Machine-learning estimates, not calculations

- monoclinic ZrO2, Nb at a site normally held by Zr next to Cl at a site normally held by O: surrogate HSE06 binding energy associated with Cl_O(-1) + Nb_Zr(-1) → Cl_O–Nb_Zr(-2) 0.53 eV
- wurtzite GaN, nearest-neighbor pair of a chromium interstitial and a vacant nitrogen site: ML-predicted HSE06 binding energy (positive if they attract) (v_N(0) + Cr_i(0) → v_N–Cr_i(0)) 2.5 eV
- HfO2 (space group Pca21), single Al atom replacing Hf paired with the Cu_Hf substitutional defect at nearest-neighbour distance: ML-estimated HSE06 (remark: shallow levels aren't counted) transition level above valence band (-3/-4) 3.09 eV
- 4H-SiC (space group P63mc), 1NN complex of a single C vacancy with P occupying one C site: ML-HSE06 energy gain upon P_C(+1) + v_C(-2) → P_C–v_C(-1) 1.9 eV
- α-quartz SiO2, Sb atom at an interstitial site with charge +1: surrogate HSE06 long-range migration barrier 0.57 eV
- MgO (space group Fm-3m), extra Mn atom between lattice sites paired with Cd at a site normally held by Mg at nearest-neighbour distance: estimated HSE06 charge-conserving binding energy for Cd_Mg(0) + Mn_i(+3) → Cd_Mg–Mn_i(+3) 0.29 eV
- θ-Al2O3, P occupying one Al site and an interstitial Ni atom on neighbouring sites: surrogate HSE06 (remark: shallow levels aren't counted) +2/0 thermodynamic level (from VBM) 4.1 eV
- zinc-blende GaAs, substitutional germanium on the gallium sublattice next to tin replacing a gallium atom: ML-HSE06 binding energy in the neutral charge state -0.28 eV
- bixbyite In2O3, substitutional La on the In site adjacent to the Be_In substitutional defect: ML-HSE06 (remark: shallow levels aren't counted) transition level below conduction band (0/-1) 1.28 eV
- hexagonal GeO2, nearest-neighbor pair of a Sc atom occupying a Ge site and Hf substituting for Ge: ML-estimated HSE06 (remark: shallow levels aren't counted) +1/0 level below the conduction band minimum 4.36 eV
- β-Ga2O3 (space group C2/m), Mn at a Ga site paired with a H atom at an interstitial site: ML-predicted HSE06 (remark: shallow levels aren't counted) ε(+1/0) referenced to the valence band edge 2.29 eV
- hafnon, HfSiO4, Mo_Si-V_O pair: ML-predicted HSE06 (remark: shallow levels aren't counted) +4/+2 level relative to the VBM 1.7 eV